Machine-learning estimates, not calculations

Formula, Method, Work of separation [J/m^2]
I4/mmm In(001) on Pnma Co2Si(001), surrogate r2SCAN+rVV10, 2.3
P6/mmm LaCu2(0001) on P6/mmm SrPd5(10-10), surrogate r2SCAN+rVV10, 3.7
Pt2Si3(0001) deposited on TiIr3(110), surrogate r2SCAN+rVV10, 5
ScPdSb(110) deposited on CdTe(100), surrogate r2SCAN+rVV10, 1.1